# Machine-learning estimates for known or invented materials

We ran ML-r²SCAN on the (110) surface of Li6TlHg8Br24 [C2] and found that its surface energy γ is 0.1 J/m². We ran ML-r²SCAN+rVV10 on In2AsSe [P4/mmm] (remark: without LO-TO splitting) and found that its highest optical phonon frequency at Γ is 151 1/cm. When the Sc_Rh + Rh_Sc antisite pair in Sc4RhPd2Ag [R-3m] (charge: 0) is calculated with ML-r²SCAN, the formation energy of a close antisite pair is 1.9 eV. We ran ML-r²SCAN on ZnInAl4As5Te [Pc] and found that its optical dielectric constant is 9.